Crystal, Symmetry, Theory, Electron effective mass [m_e]
ZnSbO₃F, P-1, ML-r2SCAN+rVV10, 0.3
Cr₃LiK₂Ge₆O₁₈, R-3m, ML-r2SCAN, 1.4
Pa₄Np₆Rb₁₁CsO₃₁, R3, ML-r2SCAN, 16
SbON, C2/m, ML-r2SCAN, 0.6